Estimates from a network trained on simulations for real and hypothetical materials

Compound, Symmetry, Theory, Result
Sr₃MgSn₂, No. 72, ML-r2SCAN shifted to the HSE06 gap, birefringence value (Δn) at λ = 589 nm 0.7
Na₂Pt₃In, No. 166, ML-DFT-r2SCAN, ΘD 258 K